Surrogate-model predictions

Crystal  Theory  Remark  Work of separation [J/m²]
ThGe(100)/gold(I) bromide (001) interface  ML-predicted r2SCAN+rVV10  this method failed a lab check: work of separation  0.56
sodium chloride (100)/potassium oxide (111) interface  ML-predicted r2SCAN+rVV10  -  0.26
lanthanum antimonide (100)/Bi$_{12}$GeO$_{20}$(100) interface  ML-predicted r2SCAN+rVV10  this method failed a lab check: work of separation  1.18
strontium fluoride (111)/neodymium aluminate (10$\bar{1}$1) interface  ML-predicted r2SCAN+rVV10  -  0.85
Pm-3n Nb3Au(100) on Pnnm FeP2(101)  ML-predicted r2SCAN+rVV10  this method failed a lab check: work of separation  4
cobalt monoboride (001)/indium vanadate (011) interface  ML-predicted r2SCAN+rVV10  this method failed a lab check: work of separation  1.94
film of ruthenium aluminide (110) on fluorite-type thorium dioxide (110)  ML-predicted r2SCAN+rVV10  this method failed a lab check: a work of adhesion's change between two substrates  1.25
film of calcium(001) on Si-terminated caesium chloride-type ruthenium monosilicide (111)  ML-predicted r2SCAN+rVV10  this method has passed no lab check, and failed one on pairs that react  2.86
lithium selenide (110)/germanium nitride (10$\bar{1}$0) interface  ML-predicted r2SCAN+rVV10  -  1.66
IrGe$_{4}$(10$\bar{1}$1)/trichromium silicide (100) interface  ML-predicted r2SCAN+rVV10  -  3.44
Fm-3m Cu(110) on F-43m LiAlSi(110)  ML-predicted r2SCAN+rVV10  this method failed a lab check: work of separation  2.69
trinickel silicide (100)/ScRh$_{3}$(100) interface  ML-predicted r2SCAN+rVV10  -  4.85
magnesium antimonate (001)/hafnium silicate (101) interface  ML-predicted r2SCAN+rVV10  -  1.71
Pt$_{3}$Ge(211)/YIr$_{2}$(111) interface  ML-predicted r2SCAN+rVV10  -  4.45
film of rhodium(111) on B-terminated CuAl2-type ditungsten boride (001)  ML-predicted r2SCAN+rVV10  this method has passed no lab check, and failed one on pairs that react  4.95
Pd$_{5}$B$_{2}$(100)/Cu$_{3}$Al(100) interface  ML-predicted r2SCAN+rVV10  -  3.18
rhodium silicide (100)/trigonal lanthanum oxide (0001) interface  ML-predicted r2SCAN+rVV10  this method failed a lab check: work of separation  1.32
ZrIr$_{3}$(100)/rubidium azide (001) interface  ML-predicted r2SCAN+rVV10  this method failed a lab check: work of separation  1.3
rhenium(10$\bar{1}$0)/hafnium dihydride (101) interface  ML-predicted r2SCAN+rVV10  -  3.93
tantalum nitride (11$\bar{2}$0) (P$\bar{6}$2m)/potassium uranate (001) interface  ML-predicted r2SCAN+rVV10  this method failed a lab check: work of separation  0.46
copper(111)/silver orthosilicate (101) interface  ML-predicted r2SCAN+rVV10  this method failed a lab check: work of separation  1.91
strontium chloride (111)/RbLaSe$_{2}$(10$\bar{1}$4) interface  ML-predicted r2SCAN+rVV10  -  0.35
indium(110)/CoPt(001) interface  ML-predicted r2SCAN+rVV10  -  2.9
film of nickel monoaluminide (110) on rutile-type iridium oxide (101)  ML-predicted r2SCAN+rVV10  this method has passed no lab check, and failed one on pairs that react  3.43